Task: estimate the ML-r²SCANh result for PbTiO4 in I41md.
Answer: formation energy -2.09 eV per atom

Task: estimate the ML-DFT (r2SCAN) result for YAl5N4 in Fmm2.
Answer: formation energy -1.21 eV per atom

Task: estimate the ML-r²SCAN+rVV10 result for CuLaSrTe in P-42₁m, No. 113.
Answer: formation energy -0.90 eV per atom

Q: What does ML-r²SCAN+rVV10 give for CaAgZnAs2 in P3m1?
A: The formation energy is -0.59 eV per atom.